Estimates only: a machine-learned model predicted what each named method would give, and no value below is a calculation or measurement. Some random noise has been added.

Result for a single Al atom replacing Ge sitting between the Sn (white tin) film and the Ge(001) surface (remark: an idealized interface), ML-r2SCAN level, interface segregation energy (lowest-energy interface site minus semiconductor bulk site): -0.2 eV.
For an overlayer of In(101) on cubic perovskite-type SrMoO3(110) with 7.2 atoms of F per square nanometre at the buried interface (remark: not checked against measurements), we find the ML-r2SCAN relaxed separation energy per unit area to be 0.2 J/m2.
ML-r2SCAN interface segregation energy (lowest-energy interface site minus semiconductor bulk site) for the Zn interstitial at the interface of HfN on SiGe(110) (remark: an idealized interface): -2.39 eV.
For a single B atom replacing Al immediately neighbouring substitutional Bi on the N site in AlN (P63mc), the pair binding strength (energy by which the neutral pair lies below its separate neutral constituents) expected from ML-HSE06 is about 2.3 eV.
Our ML-r2SCAN estimate of the segregation energy (energy change on moving the dopant from inside the semiconductor to its most stable interface site) for amorphous Hf0.7Ga0.3O1.85 on SiGe3(001) with Ag at an interstitial site at the interface (remark: an idealized interface; a learned potential made the glass) is -1.3 eV.
The relaxed separation work (lower of the values for leaving the impurity on the film or on the substrate) that ML-r2SCAN assigns to Rh(111) on IrO2(101) (rutile structure) with 0.40 ML of S trapped beneath the film (remark: not checked against measurements) is about 0.5 J/m².
